Estimated by a model fitted to DFT

We ran surrogate r²SCAN+rVV10 on the Ag(001)/N-terminated Ta2N(0001) (ε-Fe2N structure) interface (remark: this method has passed no lab check, and failed one on pairs that react) and found that its reversible work per unit area to separate the interface into two free surfaces is 1.38 J m-2. When the Pd(111)/HfGeO4(112) (scheelite structure) interface is calculated with surrogate r²SCAN+rVV10 (remark: this method failed a lab check: a work of adhesion's change between two substrates), the reversible work per unit area to separate the interface into two free surfaces is 1.6 J m-2. When trigonal Ag2F(01-11)/tetragonal NiF2(110) is calculated with surrogate r²SCAN+rVV10 (remark: this method failed a lab check: work of separation), the work per unit area to separate the interface into two free surfaces is 1.37 J m-2. We ran surrogate r²SCAN+rVV10 on CsCl-type LiTl(110)/rock-salt NaH(100) (remark: this method failed a lab check: work of separation) and found that its work per unit area to separate the interface into two free surfaces is 0.45 J m-2. When F-43m ScNiBi(110) on I-42d ZnSnSb2(110) is calculated with surrogate r²SCAN+rVV10, the work per unit area to separate the interface into two free surfaces is 1.88 J m-2. We ran surrogate r²SCAN+rVV10 on the Ce(001)/NiSi2(110) (fluorite structure) interface (remark: this method has passed no lab check, and failed one on pairs that react) and found that its reversible work per unit area to separate the interface into two free surfaces is 3.32 J m-2. We ran surrogate r²SCAN+rVV10 on cubic HfN(100)/cubic LaS(100) and found that its work per unit area to separate the interface into two free surfaces is 1.09 J m-2. We ran surrogate r²SCAN+rVV10 on cubic PdCu3(110)/tetragonal Ba3SiO5(110) (remark: this method failed a lab check: work of separation) and found that its work per unit area to separate the interface into two free surfaces is 1.31 J m-2. When orthorhombic ZrSi(001)/β-Ta2N(10-10) is calculated with surrogate r²SCAN+rVV10, the work per unit area to separate the interface into two free surfaces is 3.46 J m-2. We ran surrogate r²SCAN+rVV10 on cubic YB12(110)/cubic NaBr(110) (remark: this method failed a lab check: work of separation) and found that its work per unit area to separate the interface into two free surfaces is 0.6 J m-2. We ran surrogate r²SCAN+rVV10 on orthorhombic Y3Ge4(001)/cubic Ir(110) and found that its work per unit area to separate the interface into two free surfaces is 4.24 J m-2. We ran surrogate r²SCAN+rVV10 on tetragonal Nb5Se4(110)/trigonal BeF2(10-10) (remark: this method failed a lab check: work of separation) and found that its work per unit area to separate the interface into two free surfaces is 0.61 J m-2. When cubic MgS(100)/orthorhombic AgCuS(010) is calculated with surrogate r²SCAN+rVV10, the work per unit area to separate the interface into two free surfaces is 0.4 J m-2. When orthorhombic InPO4(001)/trigonal SiO2(01-11) is calculated with surrogate r²SCAN+rVV10, the work per unit area to separate the interface into two free surfaces is 1.44 J m-2. We ran surrogate r²SCAN+rVV10 on cubic CoGa(110)/orthorhombic CuSbS2(001) (remark: this method failed a lab check: work of separation) and found that its work per unit area to separate the interface into two free surfaces is 1.05 J m-2. When hexagonal Be(0001)/hexagonal Ru7B3(10-10) is calculated with surrogate r²SCAN+rVV10, the work per unit area to separate the interface into two free surfaces is 4.71 J m-2. When Pnnm Zr2Se(110) on Pbam Pb3O4(100) is calculated with surrogate r²SCAN+rVV10 (remark: this method failed a lab check: work of separation), the work per unit area to separate the interface into two free surfaces is 4.33 J m-2. We ran surrogate r²SCAN+rVV10 on MAX-phase Ti2AlN(0001)/hexagonal Si3N4(0001) (remark: this method failed a lab check: work of separation) and found that its work per unit area to separate the interface into two free surfaces is 4.4 J m-2. We ran surrogate r²SCAN+rVV10 on hexagonal Ti3Se4(10-10)/orthorhombic NiGe(011) and found that its work per unit area to separate the interface into two free surfaces is 1.44 J m-2. We ran surrogate r²SCAN+rVV10 on fcc Cu(110)/CsCl-type HoHg(111) and found that its work per unit area to separate the interface into two free surfaces is 2.78 J m-2. When the Cu(001)/Ti-terminated CaTiO3(010) (orthorhombic perovskite structure) interface is calculated with surrogate r²SCAN+rVV10 (remark: this method failed a lab check: a work of adhesion's change between two substrates), the reversible work per unit area to separate the interface into two free surfaces is 1.18 J m-2. When monoclinic Ir4Si5(10-1)/cubic Mo3Ga(111) is calculated with surrogate r²SCAN+rVV10, the work per unit area to separate the interface into two free surfaces is 4.22 J m-2. When TiSi2(001) [Cmcm]/olivine-type BeAl2O4(100) is calculated with surrogate r²SCAN+rVV10 (remark: this method failed a lab check: work of separation), the work per unit area to separate the interface into two free surfaces is 1.32 J m-2. We ran surrogate r²SCAN+rVV10 on F-43m DyNiSb(100) on C2/m Al2O3(100) and found that its work per unit area to separate the interface into two free surfaces is 0.76 J m-2.